Formula; Space group; Method; Young's modulus [GPa]
orthorhombic ZnErRbSe3; Cmcm; ML-r2SCAN+rVV10; 48.9
tetragonal OsNdGe; P4/nmm; ML-r2SCAN+rVV10; 131
trigonal GaCo3Ru3; P-3m1; ML-DFT (PBEsol); 297
orthorhombic InMgAgSe3; C2221; ML-DFT (r2SCAN); 38.6